Predictions of a model fitted to DFT for real and hypothetical materials (not simulated directly):

Q: What does ML-r2SCAN+rVV10 give for the interface between Ga(010) and Sr-terminated SrZrO₃(101) (remark: this method failed a lab check)?
A: The work of separation is 1.11 J/m².

Q: What does ML-HSE06 + spin-orbit coupling give for Al0.3125Ga0.6875Sb/Hg0.375Cd0.625S0.375Se0.625 on Al0.4375Ga0.5625Sb(001) (remark: this method failed a lab check)?
A: The electron barrier from the first layer into the second is -1.18 eV.